Learned estimates of DFT results.

When HfNi2Ga on Si(001), with segregated Ge is calculated with ML-r²SCAN, the areal energy density of the interface is 0.5 J/m2.
We ran ML-r²SCAN on Ru2P on CdTe(001) and found that its areal energy density of the interface is 1.0 J/m2.
When V2C on CdZnTe2(001) is calculated with ML-r²SCAN, the areal energy density of the interface is 1.5 J/m2.
When the ZnTe(001)/Ta3Sb interface is calculated with ML-r²SCAN, the areal energy density of the interface is 1.1 J/m2.
We ran ML-r²SCAN on the Si(110)/Ti5Sn3 interface and found that its areal energy density of the interface is -0.1 J/m2.
We ran ML-r²SCAN on the ZnO(0001)/LaNi3 interface and found that its areal energy density of the interface is -3.5 J/m2.
When the c-BN(110)/YB12 interface is calculated with ML-r²SCAN, the areal energy density of the interface is 3.6 J/m2.
When the Ga2AsSb(001)/Nb interface is calculated with ML-r²SCAN, the areal energy density of the interface is 0.2 J/m2.
We ran ML-r²SCAN on the GaN(000-1)/LaSi2 interface and found that its areal energy density of the interface is 0.5 J/m2.
We ran ML-r²SCAN on the AlN(0001)/CoP interface and found that its areal energy density of the interface is 2.2 J/m2.
We ran ML-r²SCAN on Fe on GaP(001) and found that its areal energy density of the interface is 3.2 J/m2.
When the 6H-SiC(000-1)/GdB2 interface is calculated with ML-r²SCAN, the areal energy density of the interface is 1.5 J/m2.
When the GaP(110)/MgIn interface is calculated with ML-r²SCAN, the areal energy density of the interface is 0.4 J/m2.
When the In2AsP(001)/Ti3Pd5 interface is calculated with ML-r²SCAN, the areal energy density of the interface is 0.1 J/m2.
When TiPt8 on diamond(111) is calculated with ML-r²SCAN, the areal energy density of the interface is 3.4 J/m2.
We ran ML-r²SCAN on the N-terminated diamond(110)/TiNi interface and found that its areal energy density of the interface is 4.2 J/m2.
When the InAs(001)/VPd3 interface is calculated with ML-r²SCAN, the areal energy density of the interface is 0.3 J/m2.
When the AlGaSb2(001)/Ti2In5 interface is calculated with ML-r²SCAN, the areal energy density of the interface is 0.7 J/m2.
When the AlN(0001)/LaNi3 interface is calculated with ML-r²SCAN, the areal energy density of the interface is 1.4 J/m2.
When the CdTe(001)/VSi2 interface is calculated with ML-r²SCAN, the areal energy density of the interface is 1.7 J/m2.
When the c-BN(001)/Mo3Os interface is calculated with ML-r²SCAN, the areal energy density of the interface is 4.1 J/m2.
When the Si(110)/RhPb interface is calculated with ML-r²SCAN, the areal energy density of the interface is -0.7 J/m2.
We ran ML-r²SCAN on the InGaP2(110)/MgEr interface and found that its areal energy density of the interface is -2.1 J/m2.
When the CdZnTe2(110)/ZrNi3 interface is calculated with ML-r²SCAN, the areal energy density of the interface is 0.9 J/m2.